Learned estimates of DFT results for real and hypothetical materials (not calculations)

Task: estimate the ML-HSE06 result for HgTe2Cl4 [C2/m].
Answer: estimated band gap 2.17 eV

Q: What does ML-HSE06 give for Na10Mn3Zn3Co4O17 [P2]?
A: The estimated band gap is 2.65 eV.

Q: What does ML-G0W0 with spin-orbit coupling give for Ti2Sn3O10 [Cmm2]?
A: The estimated band gap is 3.85 eV.

Task: estimate the ML-GW (G₀W₀@r2SCAN) result for KLaSiSe4 [P2_1/m].
Answer: estimated band gap 3.72 eV

Q: What does ML-HSE06 give for Rb2K2TiSiF12 [P-3m1]?
A: The estimated band gap is 6.81 eV.

Task: estimate the ML-HSE06 with spin-orbit coupling result for PAsSe3 [C2/m].
Answer: estimated band gap 0.92 eV

Task: estimate the ML-HSE06 result for Ba2NpTe2S2 [I4/mmm].
Answer: estimated band gap 1.26 eV

Q: What does ML-HSE06 give for Mg2CuTe2Se4 [P-3]?
A: The estimated band gap is 0.00 eV.

Task: estimate the ML-HSE06 result for CeHfMgBe2P2O12 [P-3].
Answer: estimated band gap 3.12 eV

Q: What does ML-HSE06 give for Ag2Rh2GeS6 [C2/m]?
A: The estimated band gap is 1.84 eV.

Task: estimate the ML-HSE06 result for Ti4H6N2SeS [P2_12_12_1].
Answer: estimated band gap 1.06 eV

Task: estimate the ML-G0W0 with spin-orbit coupling result for Hf2O2SeS [P2_1].
Answer: estimated band gap 3.73 eV